According to ML-DFT (r2SCAN), Mg₂SrO₃ (Immm) has a static relative permittivity of 14.1. At the ML-r2SCANh level, Cd₂TeS (Pna2₁) shows a static relative permittivity of 9.4. At the ML-DFT (r2SCAN) level, NiGeP₂O₈ (C2/m) shows a static relative permittivity of 8.0. At the ML-r2SCANh level, Na4ThMo4O16 (I41/a) shows a static relative permittivity of 9.2.